## monoclinic ZnSiO4·H2O (No. 15)
ML-r²SCAN results
bulk modulus K: 63 GPa

## trigonal ZrTeS (No. 164), neutral Te monovacancy, Te-rich conditions
ML-r²SCAN+rVV10 results
defect formation enthalpy ΔH_f: 2.19 eV

## rhombohedral NaSn3SbTe5 (No. 160)
ML-r²SCAN+rVV10 results
bulk modulus K: 35.8 GPa

## cubic GdBi3O6 (No. 206)
ML-r²SCAN+rVV10 results
effective mass of holes: 2.59 m_e

## orthorhombic KO (010) with an orthorhombic Si2CN4 (100) overlayer, fit 2
ML-r²SCAN+rVV10 with HSE06 band edges results
valence band step from KO to Si2CN4: -1.44 eV

## rhombohedral CaMg3Hg3O7 (No. 166)
ML-r²SCAN results
high-frequency dielectric constant ε_∞ (r2SCAN): 4.52

## C8H8I2CoN4 (I4122)
ML-r²SCAN+rVV10 results
formation energy: -0.04 eV/atom

## Nb5Si3 on AlGaAs2(001)
ML-r²SCAN with HSE06 band edges results
remark: this method failed a lab check
n-type Schottky barrier height: 0.87 eV